formula, symmetry, theory, remark, highest phonon wavenumber at q = 0 (without LO–TO splitting) [1/cm]
LiBaAgGeS4, P-421m, ML-r²SCAN+rVV10, without LO-TO splitting, 422
BaTi2MnO6, R3m, ML-r²SCANh, without LO-TO splitting, 772
Al4OF11, P1, ML-r²SCAN+U, without LO-TO splitting, 825
chalcopyrite CuAlTe2, -, ML-r²SCANh, without LO-TO splitting, 323